These calculated values have been blurred a little, so none is exact

polar orthorhombic HfO2, Sr on Hf's site next to Sr on Hf's site by approximate HSE06 → transition level above valence band (0/-1) 1.13 eV
monoclinic ZrO2, nearest-neighbour configuration of Y substituting for Zr and substitutional Nb on the Zr site by approximate HSE06 → transition level above valence band (-1/-2) 4.38 eV